formula, theory, remark, barrier height for holes going from Sr0.5Pb0.5Sn0.75Ti0.25O3 to LaScO3 [eV]
Sr0.5Pb0.5Sn0.75Ti0.25O3–LaScO3 heterointerface grown on SrTiO3(001), an ML model of a dielectric-dependent hybrid with spin–orbit coupling, this method failed a lab check, 0.68